Estimated by a model fitted to DFT

surrogate HSE06 gives substitutional K on the Zr sublattice next to N substituting for O in monoclinic ZrO2 a binding energy (positive if they attract) (between neutral defects) of 3.81 eV. estimated HSE06 gives the 1NN complex of Al on the Mg sublattice with the Te-on-O substitution in MgO (Fm-3m) a binding energy with the Fermi level at the conduction band's bottom of 0.57 eV. ML-predicted HSE06 gives one Li atom in place of a host Ga atom paired with Ta substituting for Ga at nearest-neighbour distance in β-Ga2O3 (remark: shallow levels aren't counted) a +1/0 level relative to the VBM of 0.91 eV. ML-estimated HSE06 predicts that the Re_Si-Sn_Si complex in β-Si3N4 has an energy gain upon Re_Si(+2) + Sn_Si(0) → Re_Si–Sn_Si(+2) of 0.03 eV. ML-estimated HSE06 gives Sc on C's site next to interstitial N in 4H-SiC a binding energy at E_F = the valence band's top of 0.87 eV. ML-r2SCAN gives Ar atom at an interstitial site [-2] in Si2N2O (Cmc21) (orthorhombic) a migration barrier of 1.16 eV. surrogate r2SCAN gives the H_Ni–V_Ni complex in NiSi2 (Fm-3m) (fluorite-type) a kinetic barrier to long-range diffusion of 1.9 eV. estimated HSE06 predicts that interstitial Cr next to interstitial H in hexagonal BN (remark: shallow levels aren't counted) has a transition level below conduction band (0/-1) of 0.09 eV. ML-estimated r2SCAN predicts that diffusing Cr interstitials [+3] in Y3Al5O12 (Ia-3d) (garnet) has a migration barrier of 1.21 eV. ML-estimated HSE06 gives a nearest-neighbor pair of substitutional manganese on the zinc sublattice and lithium in place of one zinc atom in InGaZnO4 (P2/m) (an ordered alloy) (remark: shallow levels aren't counted) a transition level above valence band (0/-1) of 1.66 eV. ML-predicted HSE06 predicts that Na on Al's site next to interstitial F in rhombohedral LaAlO3 has a binding energy of the complex formed via Na_Al(-2) + F_i(-1) → Na_Al–F_i(-3) of 0.31 eV. ML-HSE06 gives a V_O vacancy beside Ba at a Si site in α-quartz SiO2 a binding energy of the complex formed via Ba_Si(-2) + v_O(0) → Ba_Si–v_O(-2) of 1.46 eV. ML-estimated HSE06 predicts that the Al-on-Cd substitution immediately neighbouring a vacant Te site in zinc-blende CdTe (F-43m) (remark: shallow levels aren't counted) has a thermodynamic +3/+1 level above the valence band of 0.79 eV. ML-estimated HSE06 gives Cd on In's site next to Re on In's site in zinc-blende InP (F-43m) a neutral complex dissociation energy of 1.39 eV. surrogate r2SCAN gives interstitial Pd atoms with charge +4 in TiO2 (P42/mnm) (rutile) a migration energy of 1.56 eV. estimated HSE06 predicts that N occupying one P site and Mo occupying one Ga site side by side in zinc-blende GaP (remark: shallow levels aren't counted) has a location of ε(+2/+1) above the valence band edge of 0.05 eV. ML-estimated HSE06 predicts that Be on Hf's site next to interstitial O in monoclinic HfO2 (P21/c) has an association energy for Be_Hf(0) + O_i(+1) → Be_Hf–O_i(+1) of 2.04 eV. ML-predicted HSE06 predicts that the nearest-neighbour pair of one Ga atom in place of a host Hf atom and Lu on the Zr sublattice in Hf0.5Zr0.5O2 in hafnia's polar orthorhombic form, with Hf and Zr in alternate (001) planes (remark: shallow levels aren't counted) has a E_C − ε(+1/0) of 5 eV. ML-predicted HSE06 gives the nearest-neighbour pair of substitutional O on the As site and a single Na atom replacing Ga in zinc-blende GaAs a pair binding energy at total charge 0 of 1.82 eV. estimated r2SCAN predicts that Co atom at an interstitial site in the +1 charge state in litharge-type SnO has a long-range migration barrier of 0.72 eV. estimated HSE06 gives interstitial Fe in the first coordination shell of Cl at an interstitial site in hexagonal La2O3 (P-3m1) (remark: shallow levels aren't counted) a +4/+3 thermodynamic level (from VBM) of 1.41 eV. ML-HSE06 gives a nearest-neighbor pair of interstitial Mn and substitutional In on the W sublattice in bulk 2H-WSe2 a binding energy (positive if they attract) (In_W(-2) + Mn_i(+2) → In_W–Mn_i(0)) of 1.84 eV. estimated HSE06 predicts that a nearest-neighbor pair of a Fe_i interstitial and Ta at an Al site in θ-Al2O3 (remark: shallow levels aren't counted) has a +4/+3 charge-state transition energy above the VBM of 1.28 eV. estimated HSE06 predicts that a Cl atom at an interstitial site next to an extra, interstitial O atom in silicon has a binding energy (positive if they attract) (between neutral defects) of 0.65 eV. estimated r2SCAN gives I_O bound to a nearest-neighbour O vacancy, q = +3 in Y2O3 (bixbyite) a migration enthalpy of 2.27 eV. ML-HSE06 predicts that a complex of B on the Al site and Mn on the Al site in wurtzite AlN (remark: shallow levels aren't counted) has a 0/-1 charge-state transition energy above the VBM of 2.35 eV. ML-HSE06 predicts that Bi on Ge's site next to interstitial Ge in SiGe, ordered as zinc blende (the real alloy is random) has a pair binding energy for a Fermi level at mid-gap of 0.09 eV. ML-estimated HSE06 gives the Zr_Al-Ni_i pair in zinc-blende AlAs a binding energy at E_F = the valence band's top of -0.45 eV. ML-estimated r2SCAN gives I interstitial carrying total charge +1 in MoS2 (P63/mmc) (bulk 2H) a kinetic barrier to long-range diffusion of 0.67 eV. ML-estimated HSE06 gives a complex of substitutional zirconium on the zinc sublattice and a hydrogen interstitial in wurtzite ZnO (remark: shallow levels aren't counted) a (+3/+1) level measured from the valence band maximum of 2.26 eV. surrogate HSE06 gives the first-neighbour pair formed by a vacancy left by a missing O atom and C occupying one Cu site in Cu2O (Pn-3m) (remark: shallow levels aren't counted) a +1/0 thermodynamic level (from VBM) of 1.12 eV. ML-estimated HSE06 gives the Cu_In-Sn_Ga pair in CuAu-type InGaAs2 (an ordered alloy) (remark: shallow levels aren't counted) a ε(0/-1) above the valence band maximum of 0.09 eV.